Machine-learning estimates, not calculations

1. film of cubic TmIn$_3$(111) on cubic Pb(111): ML-r2SCAN+rVV10 interface separation energy 1.2 J/m²
2. P63/mmc Ti3Al(0001) on P63/mmc Ti(10-10): ML-r2SCAN+rVV10 interface separation energy 4.2 J/m²
3. film of TiSi$_2$(001) (Fddd) on cubic SiC$_2$N$_4$(111): ML-r2SCAN+rVV10 (remark: this method failed a lab check: work of separation) interface separation energy 1.4 J/m²
4. film of orthorhombic CrB$_4$(101) on orthorhombic Pd$_3$Te$_2$(010): ML-r2SCAN+rVV10 interface separation energy 2.4 J/m²